Exercise 4. Use the fact that the ML-estimated T_m of BiTeRuI₅ is 630 K.